Estimates, from a fitted model

# ML-estimated band-gap energy of GaAs0.99Bi0.01: 0.98 electron volts
SrCaFe4O8 sample notes — ML-estimated E_g should be 1.84 electron volts.
The ML-estimated stiffness coefficient C13 of Na6ZnC7O15 lies near 41 GPa.
Moreover, Ge2Si has an ML-estimated melting point of 1300 K.
Thanks — so Cr3O4 has an ML-estimated formation enthalpy of -2.34 eV/atom, right?
Property summary for La6PrTi4IO18: ML-estimated mean atomic volume, 13.2 Å³.
At room temperature the ML-estimated atomic volume of K2LiScP4O11 is approximately 13.53 Å³.
For the model, NSiV gets an ML-estimated Debye temperature of 760 K.
The ML-estimated highest optical mode frequency characteristic of Sr2MgHf2S7 (No. 113) is 420 cm-1.
The ML-estimated elastic stiffness constant C44 of Ta0.57Mo0.43 is of order 61 gigapascals.
FeGa2.65Al0.35 (No. 136) features an ML-estimated band gap of 0.14 eV.
MgSi2Ag5PO9 has an ML-estimated highest phonon frequency that is 1100 cm-1.
Among its properties, CuVO5H3 [P-1] has an ML-estimated heat of formation of -1.45 eV/atom.
Under ambient conditions, C10N3O5 has an ML-estimated band gap of 2.73 eV.
Mg2Ge0.3Si0.7 is known to have a room-temperature ML-estimated thermal conductivity k of 0.0384 W/(cm K).
Specification: ML-estimated band gap of Sr2HfTi3O10, 3.4 eV